{"formula": "YZrCo2Al", "sg": "Imm2", "xc": "ML-DFT (r2SCAN)", "remark": "probably metallic, and in good metals electrons carry most of the heat", "minimum lattice thermal conductivity [W m⁻¹ K⁻¹]": 0.87}
{"formula": "Pd2VZn", "sg": "R3m, no. 160", "xc": "ML-DFT (r2SCAN)", "crystallographic density D_x [g/cm3]": 9.6}
{"formula": "BeCaPd2S2Se2", "sg": "Fmm2, no. 42", "case": "V_S, in the growth that favours it most", "xc": "ML-r²SCAN with HSE06 band edges", "remark": "further charges may be stable", "ΔE_f(q = +1) with the Fermi energy at the VBM [eV]": 1.62}
{"formula": "Ca4O12TeY6", "sg": "I-43m, no. 217", "case": "neutral V_O, O-rich", "xc": "ML-DFT (r2SCAN)", "change in total magnetic moment [Bohr magnetons]": -0.01}